Surrogate-model predictions

Calculations on the LaN(100)/Bi2Te2Se(0001) interface with ML-predicted r2SCAN+rVV10 yield a work of separation W_sep of 0.61 J m⁻².

Calculations on the AuSn4(010)/RuO2(110) interface with ML-predicted r2SCAN+rVV10 yield a work of separation W_sep of 1.7 J m⁻².

Calculations on I41/amd CaCrO4(110) on Pmn21 Cu3PSe4(110) with ML-predicted r2SCAN+rVV10 yield a work of separation W_sep of 0.43 J m⁻².

Calculations on Pnma TiB(001) on I4/mmm Gd2BiO2(103) with ML-predicted r2SCAN+rVV10 yield a work of separation W_sep of 2.8 J m⁻².

With ML-predicted r2SCAN+rVV10, we obtain for the LaCu2(10-11)/Ge(111) interface (remark: this method failed a lab check: work of separation) a work of separation W_sep of 2.17 J m⁻².

Calculations on the MgAu(100)/Mn2Au(001) interface with ML-predicted r2SCAN+rVV10 yield a work of separation W_sep of 3.18 J m⁻².

With ML-predicted r2SCAN+rVV10, we obtain for the MnAl(001)/Zr2Si(211) interface a work of separation W_sep of 3.57 J m⁻².

Calculations on P4/mmm FePt(101) on Pnma Co2Si(101) with ML-predicted r2SCAN+rVV10 yield a work of separation W_sep of 4.12 J m⁻².

With ML-predicted r2SCAN+rVV10, we obtain for the triclinic HfZrO4(001) [baddeleyite (001)]/RbI(110) interface a work of separation W_sep of 0.38 J m⁻².

Calculations on the WSi2(110)/ZrB12(111) interface with ML-predicted r2SCAN+rVV10 yield a work of separation W_sep of 4.09 J m⁻².

Calculations on P63/mmc Tl(10-10) on P63/mmc Ru(0001) with ML-predicted r2SCAN+rVV10 yield a work of separation W_sep of 2.31 J m⁻².

Calculations on the ThGe(100)/Ti8C5(0001) interface with ML-predicted r2SCAN+rVV10 yield a work of separation W_sep of 3.04 J m⁻².